Predictions of a model fitted to DFT for materials that may not exist (not simulated directly):

FrAg2VSeS3 (Ama2) / ML-DFT-r2SCAN / electronic part of the relative permittivity at the r²SCAN level 5.1
Ag₃GdF₆ (P2₁/c) / ML-DFT-r2SCAN / electronic part of the relative permittivity at the r²SCAN level 2.9